Estimates from a network trained on simulations for possibly hypothetical materials (not first-principles results):

Ra2Sb2O7 in #12 by ML-DFT-r2SCAN -> static dielectric constant 9.3
I-42d CuInSe2(110) on Immm Rb2PtS2(013), fit 3 by ML-r2SCAN+rVV10 with HSE06 band edges -> VBO (film − the substrate) 0.14 eV
Hf in #194, Zn as a dilute alloying solute by ML-DFT-r2SCAN -> E_sol relative to the pure solute element 0.03 eV
largely disordered Sc3Ir on top of amorphous Al2O3 by ML-DFT-r2SCAN (remark: a learned potential made the glass) -> unrelaxed W_sep 4.26 J/m2
monolayer SnSe on CoSi2(110) by ML-r2SCAN+rVV10 with HSE06 band edges (remark: this method failed a lab check) -> Schottky barrier height for electrons 0.90 eV
Cr5W3O20 in #1, neutral O-site vacancy (VO), O-rich by ML-r2SCAN+U -> defect formation energy 1.14 eV
Rb3Nd3PuO8 in R-3m by ML-DFT-r2SCAN -> effective mass of electrons 7.6 m0
PtSn deposited on BeTe(001) by ML-DFT-r2SCAN -> specific interface energy γi 0.90 J/m2
CaB4O7 in #1, (1-10)-oriented surface by ML-DFT-r2SCAN -> surface energy σ 0.81 J/m2
Hf3Ti2As10O35 in P21 by ML-r2SCANh -> static dielectric constant 9.1
In2GaAlTe4 in I-42m, (001) surface by ML-r2SCAN+rVV10 -> surface energy σ 0.27 J/m2
ScCo2Zn4 in #121, (101)-oriented surface by ML-DFT-r2SCAN -> surface energy σ 1.51 J/m2
SrPdZnGa2 in #119 by ML-DFT-r2SCAN -> formation energy from the elements -0.55 eV atom⁻¹
LiTaO3 in #2, neutral Ta-site vacancy (VTa), Ta-rich by ML-DFT-r2SCAN -> defect formation energy 14.72 eV
BaGeTeO6 in #188, substitutional Hg impurity at the Te site (HgTe) by ML-r2SCAN with HSE06 band edges (remark: further charges may be stable) -> acceptor ionization energy (0/−1) 1.87 eV
Sb-Te-Si-Ge glass (25 at.% Te, 16 at.% Si and 10 at.% Ge, balance Sb) by ML-r2SCAN+rVV10 (remark: a learned potential made the glass) -> energy of formation 0.11 eV atom⁻¹
CsHf2TaN4 in #186, (0001)-oriented surface by ML-DFT-r2SCAN -> surface energy σ 0.26 J/m2
Li5Y4TiSe3S7 in #8 by ML-DFT-r2SCAN -> high-frequency dielectric constant ε∞ 5.65
Zn2Si2As3P in C2, S on Si's site, in the growth that favours it most by ML-r2SCAN with HSE06 band edges (remark: further charges may be stable) -> defect formation energy at mid-gap 2.71 eV
Mg5OSe4 in #119 by ML-DFT-HSE06 -> high-frequency dielectric constant ε∞ 4.26
BaTaNbBi2Se9 in #83 by ML-DFT-r2SCAN -> clamped-ion permittivity ε∞ computed with the r2SCAN functional 13.4
Zn3In2S6 in #146, neutral In-site vacancy (VIn), In-rich by ML-r2SCAN+rVV10 -> defect formation energy 4.42 eV
ordered Ge0.5Si0.5As in #62 by ML-r2SCAN+rVV10 -> formation energy from the elements -0.05 eV atom⁻¹
Ca2Ag5Au4 in #69 by ML-DFT-r2SCAN -> ωp 4.92 eV